Estimated by a model fitted to DFT

Formula  Functional  Remark  Work of separation [J/m²]
Pm-3n Mo3Ga(110) on P63/mcm Zr5Si3(10-10)  ML-r2SCAN+rVV10  -  4.59
I4/mmm NbGa3(101) on R-3c Ga2O3(01-12)  ML-r2SCAN+rVV10  this method failed a lab check: work of separation  1.47
R-3m Sb(0001) on F-43m AlSb(111)B  ML-r2SCAN+rVV10  this method failed a lab check: work of separation  0.45
Nb3Sn(110)/HfW2(110) junction  ML-r2SCAN+rVV10  -  6.88
Hf(10-10)/Zr2Ni(211) junction  ML-r2SCAN+rVV10  -  3.91
RbNdO2(0001)/CaCrO4(100) junction  ML-r2SCAN+rVV10  -  0.65
CuAl(10-1)/Co2B(101) junction  ML-r2SCAN+rVV10  -  4.04
V3B2(100)/RbI(100) junction  ML-r2SCAN+rVV10  this method failed a lab check: work of separation  0.79
Cd(0001) on Sb2O3(100) (valentinite structure)  ML-r2SCAN+rVV10  this method failed a lab check: a work of adhesion's change between two substrates  0.19
Ir3Si(001)/MgTiO3(01-12) junction  ML-r2SCAN+rVV10  this method failed a lab check: work of separation  1.98
HfO2(−111) (baddeleyite type) with a Ga(010) overlayer  ML-r2SCAN+rVV10  this method failed a lab check: a work of adhesion's change between two substrates  0.98
P21/c Ba2TiO4(010) on P63mc AlN(10-10)  ML-r2SCAN+rVV10  -  1.28
Fm-3m NaBr(100) on Fm-3m LiI(110)  ML-r2SCAN+rVV10  -  0.24
Ni(100)/ZnF2(100) junction  ML-r2SCAN+rVV10  this method failed a lab check: work of separation  1.02
Pm-3m ScPt3(110) on P4/mmm Ba2Nb5O9(001)  ML-r2SCAN+rVV10  -  1.94
Mo3Si(110)/Au(111) junction  ML-r2SCAN+rVV10  -  3.5
TaB2(10-11)/BaSnO3(100) junction  ML-r2SCAN+rVV10  this method failed a lab check: work of separation  1.99
HoTl(111)/MgPd(111) junction  ML-r2SCAN+rVV10  -  2.63
NaNO3(0001)/OsP2(010) junction  ML-r2SCAN+rVV10  -  1.34
TiAl-terminated antiperovskite-type Ti3AlN(001) with a Co(0001) overlayer  ML-r2SCAN+rVV10  this method has passed no lab check, and failed one on pairs that react  3.74
Ni3P(110)/La2GeI2(0001) junction  ML-r2SCAN+rVV10  this method failed a lab check: work of separation  0.39
VRh3(110)/ZrW2(100) junction  ML-r2SCAN+rVV10  -  6.1
FeB-type ZrSi(210) with a Pd(111) overlayer  ML-r2SCAN+rVV10  this method has passed no lab check, and failed one on pairs that react  3.96
Zr(10-10)/TiSi2(010) (Cmcm) junction  ML-r2SCAN+rVV10  -  4.46
MoN(10-10)/Sr3Sn2O7(100) junction  ML-r2SCAN+rVV10  this method failed a lab check: work of separation  1.23
P63/mmc MnAs(10-10) on Im-3m Mo(100)  ML-r2SCAN+rVV10  -  3.25
ScAl3(100)/Cd(10-10) junction  ML-r2SCAN+rVV10  -  1.61
P63/mmc TaS2(0001) on I4/m Ta4N5(100)  ML-r2SCAN+rVV10  -  1.56
R-3m Cs2O(10-14) on C2/m BiS2(10-1)  ML-r2SCAN+rVV10  -  0.99
I4/mcm Ta5Si3(110) on C2/m TaTe2(20-1)  ML-r2SCAN+rVV10  -  1.85
Pa(110)/ScRh3(111) junction  ML-r2SCAN+rVV10  -  4.97
TiRe(110)/Ba2HfS4(001) junction  ML-r2SCAN+rVV10  this method failed a lab check: work of separation  1.74